Estimated by a model fitted to DFT

Task: estimate the ML-estimated hybrid DFT (HSE06) result for Mg on Zr's site next to Te on O's site in monoclinic ZrO2 in P21/c (remark: shallow levels aren't counted).
Answer: transition level above valence band (+6/+4) 0.57 eV